Surrogate-model predictions

ML-predicted hybrid DFT (HSE06) predicts that the complex formed by the K interstitial and the Fe interstitial (Kᵢ–Feᵢ) in cubic indium(III) oxide has a binding energy of the complex for EF at the CBM (energy cost of separating the pair) of 0.13 eV.

ML-predicted hybrid DFT (HSE06) gives the complex formed by the Fe interstitial and S on the O site (Feᵢ–S(O)) in romarchite (stannous oxide) a binding energy of the complex for neutral defects (energy cost of separating the pair) of 0.1 eV.

ML-predicted hybrid DFT (HSE06) gives the complex formed by Ge on the Si site and Bi on the C site (GeSi–BiC) in 4H-silicon carbide a binding energy of the complex for EF at the CBM (energy cost of separating the pair) of -0.03 eV.

ML-predicted hybrid DFT (HSE06) predicts that the complex formed by the Cu interstitial and C on the Zr site (Cuᵢ–C(Zr)) in zircon (ZrSiO₄) has a binding energy of the complex for C(Zr)⁰ + Cuᵢ⁺¹ → (C(Zr)-Cuᵢ)⁺¹ (energy cost of separating the pair) of 1.77 eV.

estimated hybrid DFT (HSE06) predicts that the complex formed by Sc on the Zr site and In on the Zr site (ScZr–InZr) in m-zirconium dioxide has a binding energy of the complex for In(Zr)⁻¹ + Sc(Zr)⁻¹ → (In(Zr)-Sc(Zr))⁻² (energy cost of separating the pair) of -0.14 eV.

estimated hybrid DFT (HSE06) gives Ca on Zr's site next to W on Hf's site in HfZrO4 (Pc) (an ordered alloy) a binding energy of the complex for Ca(Zr)⁻² + W(Hf)⁻² → (Ca(Zr)-W(Hf))⁻⁴ (energy cost of separating the pair) of -0.37 eV.

surrogate hybrid DFT (HSE06) predicts that La on Hf's site next to interstitial vanadium (V, which isn't a vacancy) in monoclinic HfO2 (P21/c) has a binding energy of the complex for La(Hf)⁻¹ + vanadiumᵢ⁰ → (La(Hf)-vanadiumᵢ)⁻¹ (energy cost of separating the pair) of 0.36 eV.

surrogate hybrid DFT (HSE06) gives Hf on Al's site next to interstitial Mn in wurtzite AlN (P63mc) a binding energy of the complex for Hf(Al)⁺¹ + Mnᵢ⁺¹ → (Hf(Al)-Mnᵢ)⁺² (energy cost of separating the pair) of -0.21 eV.

ML-predicted hybrid DFT (HSE06) gives the complex formed by an O vacancy and Fe on the Al site (VO–FeAl) in alpha-aluminum oxide (R3̄c) a binding energy of the complex for Fe(Al)⁰ + V(O)⁺¹ → (Fe(Al)-V(O))⁺¹ (energy cost of separating the pair) of 1.35 eV.

estimated hybrid DFT (HSE06) gives the complex formed by the vanadium interstitial and the Mn interstitial in silicon a binding energy of the complex for neutral defects (energy cost of separating the pair) of 1.29 eV.

ML-predicted hybrid DFT (HSE06) gives Re on In's site next to Ti on In's site in zinc-blende InP (F-43m) a binding energy of the complex for Re(In)⁺¹ + Ti(In)⁺¹ → (Re(In)-Ti(In))⁺² (energy cost of separating the pair) of -0.19 eV.

surrogate hybrid DFT (HSE06) gives the complex formed by an O interstitial and Cu on the Si site (Oᵢ–Cu(Si)) in alpha-quartz silicon dioxide (P3₂21) a binding energy of the complex for Cu(Si)⁰ + Oᵢ⁺¹ → (Cu(Si)-Oᵢ)⁺¹ (energy cost of separating the pair) of 2.44 eV.

surrogate hybrid DFT (HSE06) predicts that the complex formed by the Cr interstitial and Be on the Ga site (Crᵢ–Be(Ga)) in gallium(III) nitride has a binding energy of the complex for Be(Ga)⁻¹ + Crᵢ⁺¹ → (Be(Ga)-Crᵢ)⁰ (energy cost of separating the pair) of 1.42 eV.

ML-estimated hybrid DFT (HSE06) gives the complex formed by the Li interstitial and Be on the W site (Liᵢ–Be(W)) in 2H-tungsten disulphide (P6₃/mmc) a binding energy of the complex for Be(W)⁻² + Liᵢ⁺¹ → (Be(W)-Liᵢ)⁻¹ (energy cost of separating the pair) of 1.38 eV.

estimated hybrid DFT (HSE06) gives C on Sn's site next to Zr on Sn's site in rutile SnO2 (P42/mnm) a binding energy of the complex for C(Sn)⁰ + Zr(Sn)⁰ → (C(Sn)-Zr(Sn))⁰ (energy cost of separating the pair) of 0.43 eV.

ML-hybrid DFT (HSE06) predicts that the complex formed by the Ni interstitial and P on the Zn site (Niᵢ–P(Zn)) in cubic zinc sulphide has a binding energy of the complex for P(Zn)⁺¹ + Niᵢ⁺¹ → (P(Zn)-Niᵢ)⁺² (energy cost of separating the pair) of -0.18 eV.

surrogate hybrid DFT (HSE06) predicts that the complex formed by La on the Ga site and Fe on the Ga site (LaGa–FeGa) in monoclinic gallium(III) oxide has a binding energy of the complex for EF at midgap (energy cost of separating the pair) of 0.1 eV.

ML-predicted hybrid DFT (HSE06) predicts that the complex formed by Hf on the In site and Ca on the Ga site (HfIn–CaGa) in monoclinic IGZO (P2/m) (alloy in an ordered configuration) has a binding energy of the complex for Ca(Ga)⁻¹ + Hf(In)⁺¹ → (Ca(Ga)-Hf(In))⁰ (energy cost of separating the pair) of 0.44 eV.

surrogate hybrid DFT (HSE06) predicts that the complex formed by the Fe interstitial and N on the O site (Feᵢ–N(O)) in hexagonal lanthana has a binding energy of the complex for N(O)⁻¹ + Feᵢ⁺² → (N(O)-Feᵢ)⁺¹ (energy cost of separating the pair) of 1.2 eV.

ML-predicted hybrid DFT (HSE06) gives Mo on Y's site next to interstitial Mn in cubic Y2O3 (Ia-3) a binding energy of the complex for neutral defects (energy cost of separating the pair) of 0.97 eV.

ML-predicted hybrid DFT (HSE06) predicts that the complex formed by Ni on the Ga site and Cl on the As site (NiGa–ClAs) in CuAu-I ordered In₀.₅Ga₀.₅As (P4̄m2) (alloy in an ordered configuration) has a binding energy of the complex for neutral defects (energy cost of separating the pair) of 1.47 eV.

surrogate hybrid DFT (HSE06) predicts that the complex formed by Cl on the O site and Ca on the Ge site (ClO–CaGe) in α-quartz germania has a binding energy of the complex for Fermi level at the host's own trapped hole's level (energy cost of separating the pair) of 0.42 eV.

surrogate hybrid DFT (HSE06) predicts that the complex formed by Nb on the Zn site and Li on the Zn site (NbZn–LiZn) in zinc(II) oxide has a binding energy of the complex for Li(Zn)⁻¹ + Nb(Zn)⁺³ → (Li(Zn)-Nb(Zn))⁺² (energy cost of separating the pair) of 1.53 eV.

surrogate hybrid DFT (HSE06) predicts that a vacancy of S next to interstitial Be in 2H-MoS2 (P63/mmc) has a binding energy of the complex for neutral defects (energy cost of separating the pair) of 2.86 eV.

surrogate hybrid DFT (HSE06) predicts that Cl on N's site next to Si on B's site in h-BN (P63/mmc) has a binding energy of the complex for neutral defects (energy cost of separating the pair) of 2.2 eV.

estimated hybrid DFT (HSE06) gives the complex formed by the O interstitial and the O interstitial (Oᵢ–Oᵢ) in gallium(III) arsenide a binding energy of the complex for Oᵢ⁰ + Oᵢ⁰ → (Oᵢ-Oᵢ)⁰ (energy cost of separating the pair) of 0.41 eV.

ML-predicted hybrid DFT (HSE06) gives the complex formed by the C interstitial and the Be interstitial (Cᵢ–Beᵢ) in zinc blende Si₀.₅Ge₀.₅ (F4̄3m) (alloy in an ordered configuration) a binding energy of the complex for neutral defects (energy cost of separating the pair) of 1.83 eV.

ML-hybrid DFT (HSE06) predicts that the complex formed by Mo on the La site and Cl on the O site (MoLa–ClO) in rhombohedral LAO (R3̄c) has a binding energy of the complex for Cl(O)⁺¹ + Mo(La)⁰ → (Cl(O)-Mo(La))⁺¹ (energy cost of separating the pair) of 0.55 eV.

surrogate hybrid DFT (HSE06) predicts that the complex formed by a Mg vacancy and Se on the O site (VMg–SeO) in magnesia has a binding energy of the complex for EF at the VBM (energy cost of separating the pair) of 5.46 eV.

ML-hybrid DFT (HSE06) predicts that the complex formed by the Fe interstitial and C on the Si site (Feᵢ–C(Si)) in beta-silicon nitride (P6₃/m) has a binding energy of the complex for C(Si)⁻² + Feᵢ⁰ → (C(Si)-Feᵢ)⁻² (energy cost of separating the pair) of 2.37 eV.